Learned estimates of DFT results for materials that may not exist (not calculations):

compound & space group & method & phonon-limited resistivity at 300 K [μΩ cm] \\
\hline
ScTaAl2 & I4/mmm & ML-r2SCAN & 21.1 \\